## cubic MnO(100)/4H SiC(10-10) heterojunction
ML-r²SCAN+rVV10 with HSE06 band edges results
valence band lineup (film measured from the substrate): -0.49 eV

## GaSi$_{6}$BP$_{2}$ (space group R32)
ML-PBEsol results
heat of formation: -0.02 eV atom⁻¹

## Al$_{19.1}$Si$_{11.4}$Hf$_{10.1}$O$_{35.1}$N$_{24.4}$ glass
ML-r²SCAN+rVV10 results
remark: a learned potential made the glass
mass density: 5.06 g cm⁻³

## Zr5S4 (space group C2/m)
ML-r2SCAN results
α$_{V}$/3 at 300 K: 9.4 ppm/°C